Surrogate-model predictions

monoclinic hafnium oxide (space group P21/c), complex formed by bromine substituting for oxygen and an interstitial lithium atom | estimated HSE06 (remark: shallow levels aren't counted) | (4+/2+) transition level above the valence band: 0.62 eV
silicon, complex formed by germanium at a substitutional site and platinum at a substitutional site | estimated HSE06 (remark: shallow levels aren't counted) | (0/−) acceptor level above the valence band: 0.93 eV